Learned estimates of DFT results for known or invented materials.

| Crystal | Symmetry | System | Method | E_mig [eV] |
|---|---|---|---|---|
| MnGe2 | I4/mcm | Mn migration by the vacancy mechanism, path: the easiest | ML-r²SCAN on a learned potential's paths | 1.2 |
| Cr11Ru4 | P42/mnm | Ru migration by the interstitial mechanism, path: the easiest | ML-r²SCAN on a learned potential's paths | 0.6 |
| Bi₄Rh₇Se₄ | C2/m, no. 12 | migration of the Se interstitial, path: the easiest | ML-r²SCAN on a learned potential's paths | 0.6 |
| zircon-type gadolinium vanadate | - | Vac_Gd migration, ion charge: 3, path: the easiest | ML-r²SCAN on a learned potential's paths | 2.4 |
| HfSnSe3 | R-3 | Se migration by the vacancy mechanism, charge: -2, path: the easiest | ML-r²SCAN on a learned potential's paths | 1.1 |
| In₁₀Mg₂Ca₃O₂₀ | Cmcm, no. 63 | V_Ca migration, ion charge: 2, path: the easiest | ML-HSE06 on a learned potential's paths | 1.8 |
| GaZrGe | P6₃/mmc, no. 194 | migration of the Zr interstitial, path: the easiest | ML-r²SCAN on a learned potential's paths | 0.8 |
| Ca4EuO(AuO3)3 | Cm | Ca migration by the vacancy mechanism, charge: 2, path: the easiest | ML-r²SCAN on a learned potential's paths | 1.0 |
| Hf₃Te₄ | C2/m, no. 12 | V_Te migration, path: the easiest | ML-r²SCAN+rVV10 on a learned potential's paths | 1.7 |
| strontium nitride hydride (Sr₂NH) | R3̄m, no. 166 | V_H migration, ion charge: 2, path: the easiest | ML-r²SCAN on a learned potential's paths | 1.1 |
| InSr₂SbO₆ | Cmmm, no. 65 | V_O migration, ion charge: -2, path: the easiest | ML-r²SCAN+U on a learned potential's paths | 0.7 |
| InGeSe | R3̄m, no. 166 | V_Se migration, ion charge: -2, path: the easiest | ML-HSE06 on a learned potential's paths | 1.3 |